Formula, Symmetry, Case, Functional, Result
NiPdAs4, "P2_1/c, no. 14", (010) surface plane, ML-RPBE, DFT (RPBE) adsorption energy for O* 1.3 eV
LiBiO2, "Ibam, no. 72", (130) surface plane, ML-RPBE, DFT (RPBE) adsorption energy for H* 0.5 eV
YPb2, I4/mmm, (001) surface, ML-RPBE, DFT (RPBE) adsorption energy for N* -0.3 eV
IrTa5C6, C2/m, (131) surface, ML-DFT-r2SCAN, r²SCAN adsorption energy of OH -0.7 eV